According to ML-r2SCAN + SOC, IrS6Br3 in R-3c has a r2SCAN gap with the coupling of 1.75 eV.

According to ML-r2SCAN+rVV10, NdGa2(10-11) (P6/mmm)/VP(10-10) (P63/mmc) has a contact potential of -0.98 eV.

According to ML-r2SCAN+rVV10, C13H21Cl2FBr2Pd in P-1, No. 2 has a hole density of states mass of 13.6 m_e.

According to ML-r2SCAN+U, BaO3V in P-1, No. 2 has a vibrational free energy (600 K) of -78 meV/atom.

According to ML-r2SCAN+rVV10, InNb2Sb2 in Pnma, No. 62 has a Poisson ratio of 0.268.

According to ML-DFT (r2SCAN), Ce7Pb15S2Se21 in C2/m, No. 12 has a predicted least direct gap of 0.30 eV.

At the ML-r2SCAN+rVV10 level, Ag2F27OSb5 in R3m, No. 160 (for T = 300 K) shows a four phonon percent of heat carrying phonons scattering of 28.5.

According to ML-r2SCAN+U+rVV10 shifted to the HSE06 gap, Cs4K2Ti2I3Cl9 in Immm has a refractive index at long wavelengths of 1.75.

According to ML-DFT (r2SCAN), Al2Ge2MgSr in P-3m1, No. 164 has a reflectance (550 nm) of 56.3 %.

At the ML-r2SCAN+rVV10 level, TaNbSe in P4/nmm shows a longitudinal sound speed of 3.83 km/s.

According to ML-r2SCAN + SOC, LaP5 in P21/m, No. 11 has a valence spin splitting coefficient α of 0.0000 eV Å.

According to ML-r2SCAN+rVV10, GeSnTe3 in C2/m, No. 12 has a formation energy with spin-orbit coupling of -0.09 eV/atom.